Approximate values from a learned model for real and hypothetical materials.

amorphous S0.34Si0.3Sb0.21Ga0.15 by ML-HSE06 (remark: a learned potential made the glass) => predicted electronic band gap ignoring tail states 1.84 eV
YPd3 on 6H-SiC(0001) by ML-r²SCAN with HSE06 band edges (remark: this method failed a lab check) => electron Schottky barrier 1.24 eV
Ag4Ga2In in P1 by ML-r²SCAN => Drude plasma frequency 5.33 eV
Ba6Bi13Se26 in Pm, (001) facet by ML-r²SCAN+rVV10 => E_surf 0.40 J/m^2
SiSr2 in I4/mmm, neutral Si vacancy (V_Si), Si-rich by ML-r²SCAN+rVV10 => defect formation enthalpy ΔHf 2.10 eV
LiBiCoF6 in P-31c by ML-r²SCAN+U => bulk elastic modulus 74 GPa
amorphous Al63In23La7Ga7 oxide by ML-r²SCAN (remark: a learned potential made the glass) => static dielectric constant 11.6
amorphous Ta0.52Mg0.48O1.78 by an ML model of a learned potential => specific mass 5.93 g/cc